Estimated by a model fitted to DFT

Compound & Functional & Remark & Work of separation [J/m²] \\
\hline
TaNi$_3$(010) (Pmmn)/RuO$_2$(100) (P4$_2$/mnm) interface & ML-r2SCAN+rVV10 & - & 4.05 \\
ZrSi$_2$(010) (Cmcm)/MoB$_2$(10-14) (R-3m) interface & ML-r2SCAN+rVV10 & - & 3.24 \\
CuTe(001) (Pmmn)/GdNbO$_4$(110) (C2/c) interface & ML-r2SCAN+rVV10 & this method failed a lab check: work of separation & 0.32 \\
Sr$_2$Ru$_3$O$_{10}$(10-1) (C2/m)/PbClF(001) (P4/nmm) interface & ML-r2SCAN+rVV10 & this method failed a lab check: work of separation & 0.54 \\